Surrogate-model predictions

At the surrogate r2SCAN+rVV10 level, F-43m CdS(111)A on R-3c Ga2O3(0001) shows a work of separation of 0.56 J/m².
According to surrogate r2SCAN+rVV10, the molybdenum phosphide (10-10) [P-6m2]/ThRh3 (100) [Pm-3m] interface has a work of separation of 4.68 J/m².
At the surrogate r2SCAN+rVV10 level, the SrCaGe (001) [Pnma]/La4Ti3O12 (0001) [R-3] interface shows a work of separation of 0.99 J/m².
According to surrogate r2SCAN+rVV10, the Zr5Al3C (0001) [P63/mcm]/Ru2Si (100) [Pnma] interface has a work of separation of 4.79 J/m².
According to surrogate r2SCAN+rVV10, the indium nitride (11-20) [P63mc]/cuprous chromite (1-102) [R-3m] interface has a work of separation of 1.51 J/m².
At the surrogate r2SCAN+rVV10 level, the Pd7Se4 (010) [P21212]/CaZn2P2 (0001) [P-3m1] interface (remark: this method failed a lab check: work of separation) shows a work of separation of 1.53 J/m².
According to surrogate r2SCAN+rVV10, the Ba2ZrO4 (001) [I4/mmm]/BaZrN2 (001) [P4/nmm] interface has a work of separation of 1.45 J/m².
At the surrogate r2SCAN+rVV10 level, the ScPd3 (100) [Pm-3m]/magnesium aluminate (100) [Fd-3m] interface (remark: this method failed a lab check: work of separation) shows a work of separation of 2.61 J/m².
At the surrogate r2SCAN+rVV10 level, the nickel arsenide (10-10) [P63/mmc]/magnesium tungstate (010) [P2/c] interface (remark: this method failed a lab check: work of separation) shows a work of separation of 0.28 J/m².
According to surrogate r2SCAN+rVV10, the cobalt (0001)–rhenium diboride (11−20) (rhenium diboride structure) interface (remark: this method has passed no lab check, and failed one on pairs that react) has a work of separation of 4.61 J/m².
At the surrogate r2SCAN+rVV10 level, the BaAg5 (10-10) [P6/mmm]/RbLuS2 (10-14) [R-3m] interface (remark: this method failed a lab check: work of separation) shows a work of separation of 0.62 J/m².
According to surrogate r2SCAN+rVV10, the platinum silicide (100) [Pnma]/Ti2AlN (0001) [P63/mmc] interface has a work of separation of 4.44 J/m².
According to surrogate r2SCAN+rVV10, the mercuric iodide (001) [P42/nmc]/PrSF (001) [P4/nmm] interface has a work of separation of 0.24 J/m².
At the surrogate r2SCAN+rVV10 level, the ditungsten boride (211) [I4/mcm]/germanium telluride (100) [Fm-3m] interface (remark: this method failed a lab check: work of separation) shows a work of separation of 2.62 J/m².
According to surrogate r2SCAN+rVV10, the bismuth (01-15) [R-3m]/germanium (111) [Fd-3m] interface (remark: this method failed a lab check: work of separation) has a work of separation of 1.19 J/m².
According to surrogate r2SCAN+rVV10, the molybdenum (100) [Im-3m]/thorium monotelluride (110) [Pm-3m] interface has a work of separation of 3.06 J/m².